ML estimates for materials that may not exist (not calculations).

C$_{13}$H$_{3}$BI$_{6}$F$_{2}$N$_{2}$S (P$\bar{1}$) by ML-r2SCAN+rVV10 => predicted E$_{gap}$ 1.41 eV
LaCu$_{2}$AsN (Cmcm) by ML-r²SCAN => predicted E$_{gap}$ 0.00 eV